InxGa1−xAs (x = 0.25)–AlAs1−xSbx (x = 0.125) heterointerface, pseudomorphic on AlAs(001); ML-HSE06 + spin-orbit coupling (remark: this method failed a lab check); conduction band offset (second layer relative to the first layer) 0.3 eV
amorphous 65.3Y2O3-34.7GeO2 (mol%); ML-r2SCAN+rVV10 (remark: a learned potential made the glass); Young's modulus (Y) 107 GPa
CuPt4Sb3 (C2), Pt/Cu site exchange, charge: 0; ML-r²SCAN; antisite pair formation energy (nearby sites) 0.5 eV
La6GeN3 (Pm-3m); ML-r²SCAN; room-temperature resistivity 80 μΩ cm
RuCu4In5 (Pmmm); ML-r²SCAN; ω_p 5.4 eV
Ce3LiBi5 (P63/mcm); ML-r2SCAN+rVV10; ω_p 2.9 eV
Cu2GeMgTe4 (I-42m), aluminum on the magnesium site (Al_{Mg}), growth conditions most conducive to defect formation; ML-r2SCAN+rVV10 with HSE06 band edges (remark: further charges may be stable); formation energy with the Fermi level at midgap 0.4 eV
CdBr2(0001) [4H polytype]/B(10-11) interface, coincidence cell 2; ML-r2SCAN+rVV10 with HSE06 band edges; valence band offset (film relative to the substrate) -3.0 eV